Properties predicted by machine learning for known or invented materials (not first-principles results)

Bi2ZnPtO6 (No. 14) was studied in ML-r2SCAN shifted to the HSE06 gap, where its predicted excess of the optical onset over the energy gap equals 0.296 eV.

Within ML-DFT (r2SCAN), Hg3SF3 (R-3) is found to have a r²SCAN energy gap without spin-orbit interaction of 1.61 eV.